Wherever a method is named below, the value is a machine-learned estimate of what it would give, not a calculation or measurement. Some random noise has been added.

Next is Ag(111) on Ti-ended Mn5Si3-type Ti5Si3(10-11) with 13.9 N atoms per square nanometre trapped beneath the film (remark: this method has passed no lab check, and failed one on pairs that react), where surrogate r2SCAN+rVV10 puts the relaxed work of separation at 0.9 J/m2.
For a system consisting of the Cu(001)-on-RuB2(110) (ruthenium diboride structure) interface carrying Cr impurities at 9.1e14 cm⁻² (remark: not checked against measurements), the surrogate r2SCAN work of separation (relaxed, with the impurity staying on whichever surface gives the lower energy) is 3.66 J/m².
With the surrogate HSE06 functional, the neutral-pair binding energy for TiO2 (I41/amd) containing the Ca-on-Ti substitution and interstitial Zr as nearest neighbours works out to about 5.4 eV.
Next is a defect pair in zircon, ZrSiO4 with Ti at an interstitial site next to substitutional Se on the O site, where surrogate HSE06 puts the defect-pair binding energy (all species neutral, positive for attraction) at 0.4 eV.
